ML estimates (not simulated directly)

We ran ML-HSE06 with spin–orbit coupling on the junction between CdZnS (93.75% Cd) and In₀.₉₃₇₅Ga₀.₀₆₂₅As₀.₉₃₇₅Sb₀.₀₆₂₅ grown on In₀.₆₂₅Ga₀.₃₇₅P(110) (remark: this method failed a lab check) and found that its VBO (Cd₀.₉₃₇₅Zn₀.₀₆₂₅S − In₀.₉₃₇₅Ga₀.₀₆₂₅As₀.₉₃₇₅Sb₀.₀₆₂₅) is -1.74 eV. We ran ML-r2SCAN on Ca₄PdSn (No. 15) and found that its shear modulus of elasticity is 14.3 GPa.